{"formula": "c-BN(001)/Ta3Au interface", "xc": "ML-r²SCAN with HSE06 band edges", "remark": "this method failed a lab check", "n-type SBH [eV]": 3.27}
{"formula": "TiCu2Al on N-terminated diamond(001)", "xc": "ML-r²SCAN with HSE06 band edges", "remark": "this method failed a lab check", "n-type SBH [eV]": 3.48}
{"formula": "gallium arsenide (001)/ScNi2 interface", "xc": "ML-r²SCAN with HSE06 band edges", "remark": "this method failed a lab check", "n-type SBH [eV]": 0.38}
{"formula": "zinc oxide (000-1)/MgPd interface", "xc": "ML-r²SCAN with HSE06 band edges", "remark": "this method failed a lab check", "n-type SBH [eV]": 0.12}
{"formula": "ScCo2 on InAlP2(001)", "xc": "ML-r²SCAN with HSE06 band edges", "remark": "this method failed a lab check", "n-type SBH [eV]": 0.83}
{"formula": "InAlP2(110)/TaRh3 interface", "xc": "ML-r²SCAN with HSE06 band edges", "remark": "this method failed a lab check", "n-type SBH [eV]": 1.07}
{"formula": "aluminum nitride (10-10)/PdCu interface", "xc": "ML-r²SCAN with HSE06 band edges", "remark": "this method failed a lab check", "n-type SBH [eV]": 3.34}
{"formula": "PdBi2 on Si(110)", "xc": "ML-r²SCAN with HSE06 band edges", "remark": "this method failed a lab check", "n-type SBH [eV]": 0.63}